Task: estimate the ML-r2SCAN+U result for Ag3Fe2Cr5F24 [Cmmm, orthorhombic].
Answer: magnon bandwidth 23.3 meV